orthorhombic Ir2Ag4RaBaF16 (Pna2_1, orthorhombic)
functional: ML-hybrid DFT (HSE06)
estimated Eg: 1.9 eV

K3AgCu2F8 (P-3m1)
functional: ML-hybrid DFT (HSE06)
estimated Eg: 2.9 eV

orthorhombic Cu5ZnBS5 (Cmc2_1, orthorhombic)
functional: ML-hybrid DFT (HSE06)
estimated Eg: 2.1 eV

trigonal Cu6Al3K2CsS12 (P-3m1, trigonal)
functional: ML-hybrid DFT (HSE06)
estimated Eg: 0.0 eV

Na15Mg7GaH32 (P-1)
functional: ML-hybrid DFT (HSE06)
estimated Eg: 4.1 eV

tetragonal Ir4ZrY2Ge3 (P-4m2, tetragonal)
functional: ML-hybrid DFT (HSE06)
estimated Eg: 0.0 eV

orthorhombic U4La6Te5 (Pnma, orthorhombic)
functional: ML-hybrid DFT (HSE06)
estimated Eg: 0.0 eV

monoclinic GeSbAsO6 (C2/c, monoclinic)
functional: ML-hybrid DFT (HSE06)
estimated Eg: 3.2 eV

orthorhombic Cd3Pd2 (Immm, orthorhombic)
functional: ML-hybrid DFT (HSE06)
estimated Eg: 0.0 eV

trigonal ZrPbCl6 (P-31c, trigonal)
functional: ML-hybrid DFT (HSE06)
estimated Eg: 4.4 eV

triclinic C8H14CdCl2N6O2 (P-1, triclinic)
functional: ML-hybrid DFT (HSE06)
estimated Eg: 5.1 eV

orthorhombic Mg2CuBS4 (Pmc2_1, orthorhombic)
functional: ML-hybrid DFT (HSE06)
estimated Eg: 3.5 eV